Surrogate-model predictions

According to estimated r2SCAN+rVV10, Li (110) on top of TaN (101̄1) (P6̄m2) has an ideal work of separation (W_sep) of 2.09 J/m^2.